Q: What does ML-r²SCAN+rVV10 give for bilayer I2TlS3 (remark: this method failed a lab check)?
A: The work of separation is 0.282 J/m².

Task: estimate the ML-r²SCAN+rVV10 result for bilayer ZrTeS4 (remark: this method failed a lab check).
Answer: work of separation 0.254 J/m²

Task: estimate the ML-r²SCAN+rVV10 result for bilayer Cd2NiSe4 (remark: this method failed a lab check).
Answer: work of separation 0.405 J/m²

Task: estimate the ML-r²SCAN+rVV10 result for BL ZnP$_2$O$_4$ (remark: this method failed a lab check).
Answer: work of separation 0.321 J/m²

Task: estimate the ML-r²SCAN+rVV10 result for BL VOCl$_2$ (remark: this method failed a lab check).
Answer: work of separation 0.215 J/m²

Task: estimate the ML-r²SCAN+rVV10 result for BL Nb$_2$AgSe$_4$ (remark: this method failed a lab check).
Answer: work of separation 0.413 J/m²

Task: estimate the ML-r²SCAN+rVV10 result for BL Th$_5$S$_2$Te$_4$ (remark: this method failed a lab check).
Answer: work of separation 0.358 J/m²

Q: What does ML-r²SCAN+rVV10 give for BL Sc$_2$Te$_3$ (remark: this method failed a lab check)?
A: The work of separation is 0.290 J/m².

Q: What does ML-r²SCAN+rVV10 give for BL AgGaP$_2$Se$_6$ (remark: this method failed a lab check)?
A: The work of separation is 0.266 J/m².

Q: What does ML-r²SCAN+rVV10 give for BL LiSbO$_2$ (remark: this method failed a lab check)?
A: The work of separation is 0.275 J/m².

Task: estimate the ML-r²SCAN+rVV10 result for BL Nb$_2$WS$_6$ (remark: this method failed a lab check).
Answer: work of separation 0.373 J/m²

Q: What does ML-r²SCAN+rVV10 give for bilayer ZrNbS4 (remark: this method failed a lab check)?
A: The work of separation is 0.328 J/m².

Q: What does ML-r²SCAN+rVV10 give for BL YAgGe$_2$S$_6$ (remark: this method failed a lab check)?
A: The work of separation is 0.287 J/m².

Q: What does ML-r²SCAN+rVV10 give for BL TaCo$_2$Te$_2$ (remark: this method failed a lab check)?
A: The work of separation is 0.378 J/m².

Task: estimate the ML-r²SCAN+rVV10 result for BL ThS$_2$Br$_2$ (remark: this method failed a lab check).
Answer: work of separation 0.210 J/m²

Task: estimate the ML-r²SCAN+rVV10 result for bilayer GeSb2Se4 (remark: this method failed a lab check).
Answer: work of separation 0.322 J/m²

Task: estimate the ML-r²SCAN+rVV10 result for bilayer black sulfur (remark: this method failed a lab check).
Answer: work of separation 0.266 J/m²

Q: What does ML-r²SCAN+rVV10 give for BL MgAl$_2$Te$_4$ (remark: this method failed a lab check)?
A: The work of separation is 0.226 J/m².

Task: estimate the ML-r²SCAN+rVV10 result for bilayer GeAs2S6 (remark: this method failed a lab check).
Answer: work of separation 0.262 J/m²

Task: estimate the ML-r²SCAN+rVV10 result for bilayer La2GeI2 (group 166) (remark: this method failed a lab check).
Answer: work of separation 0.197 J/m²

Task: estimate the ML-r²SCAN+rVV10 result for BL ZrBr$_2$ (remark: this method failed a lab check).
Answer: work of separation 0.250 J/m²

Task: estimate the ML-r²SCAN+rVV10 result for bilayer CoCl2 (remark: this method failed a lab check).
Answer: work of separation 0.207 J/m²

Q: What does ML-r²SCAN+rVV10 give for BL SbAsO$_3$ (remark: this method failed a lab check)?
A: The work of separation is 0.358 J/m².

Task: estimate the ML-r²SCAN+rVV10 result for BL TcAg$_2$Cl$_6$ (remark: this method failed a lab check).
Answer: work of separation 0.239 J/m²

Q: What does ML-r²SCAN+rVV10 give for BL Nb$_2$SiTe$_4$ (remark: this method failed a lab check)?
A: The work of separation is 0.327 J/m².

Task: estimate the ML-r²SCAN+rVV10 result for BL AgBiP$_2$S$_6$ (remark: this method failed a lab check).
Answer: work of separation 0.267 J/m²

Q: What does ML-r²SCAN+rVV10 give for BL Ta$_3$SeI$_7$ (remark: this method failed a lab check)?
A: The work of separation is 0.264 J/m².

Q: What does ML-r²SCAN+rVV10 give for BL HfGeTe$_4$ (remark: this method failed a lab check)?
A: The work of separation is 0.345 J/m².

Q: What does ML-r²SCAN+rVV10 give for BL Ta$_4$Co$_2$TiSe$_{12}$ (remark: this method failed a lab check)?
A: The work of separation is 0.338 J/m².

Task: estimate the ML-r²SCAN+rVV10 result for bilayer YSbTe3 (remark: this method failed a lab check).
Answer: work of separation 0.284 J/m²

Q: What does ML-r²SCAN+rVV10 give for BL CoMnTe$_4$ (remark: this method failed a lab check)?
A: The work of separation is 0.510 J/m².

Q: What does ML-r²SCAN+rVV10 give for BL Nb$_3$RhSe$_8$ (remark: this method failed a lab check)?
A: The work of separation is 0.356 J/m².